ML-DFT (r2SCAN) gives orthorhombic Pt₂TiSi [Cmcm] a predicted band gap of 0.00 eV.
ML-DFT (r2SCAN) predicts that tetragonal Ba₃UAu₅ [P4̄2m] has a predicted band gap of 0.00 eV.
ML-hybrid DFT (HSE06) gives amorphous Si11Ge14Te75 (remark: a learned potential made the glass) a predicted gap without tail states of 1.36 eV.
ML-r²SCAN+rVV10 with HSE06 band edges predicts that monolayer ZrNCl on Sb(01-12) (remark: this method failed a lab check) has an electron barrier of 0.19 eV.